Approximate values: calculated results with some random noise added.

Note on a ZrSeS/hafnium diselenide heterobilayer: electron barrier from the lower sheet into the upper with approximate r²SCAN+rVV10 with HSE06 band edges is -0.21 eV.
Here the transition level above valence band (-1/-2) for Al on Ge's site next to Ga on Ge's site in diamond-cubic Ge (Fd-3m) (remark: Al_Ge–Ga_Ge(-1) may not be converged) is given by approximate HSE as 0.10 eV.
Using approximate r²SCAN, we find that the segregation energy at the deepest site for molybdenum in hexagonal close-packed cobalt at 450 K is -0.20 eV.
Evaluating the metastable transition level below conduction band (-2/-3) for Cu<sub>i</sub>–C<sub>O</sub> in α-aluminium oxide (R-3c) (remark: the host may rearrange around C_O–Cu_i(-3); a level of C_O–Cu_i may be missing) with approximate HSE gives about 0.53 eV.
We report the approximate LDA (VASP, on a learned potential's structure) segregation energy per defect for a Σ5(310) grain boundary in molybdenum with carbon replacing the host atom at the small-volume site as about -2.8 eV.
Note on Al for Si in plane 2 (site 3, with 4 Si as neighbours) at a contact of amorphous Ni0.50Si0.50 on Si, sample 4: shift of the electron barrier with approximate r²SCAN (Ansatz, unrelaxed) is about 0.2 eV.
Using approximate r²SCAN, we find that the binding energy (positive if they attract) (Mg_Zn(0) + v_O(0) → Mg_Zn–v_O(0)) for V<sub>O</sub>–Mg<sub>Zn</sub> in zincite (zinc(II) oxide) is -0.6 eV.
Approximate HSE predicts the partition energy (inside Al0.25Ga0.75N less inside GaN) for Al<sub>0.25</sub>Ga<sub>0.75</sub>N on (0001) GaN with O substitution for N at the interface (2.85×10¹⁴ per cm²) to be -0.1 eV.
We consider NiGe on 6H-SiC(000-1) (remark: this method failed its lab check), for which the approximate r²SCAN with HSE06 band edges hole barrier is 1.33 eV.
As for the Ge/Si(111) heterojunction with P on an interfacial Ge or Si site (1.95×10¹⁴ per cm²), the segregation energy (from the interior of Ge) with approximate HSE comes out at -0.29 eV.
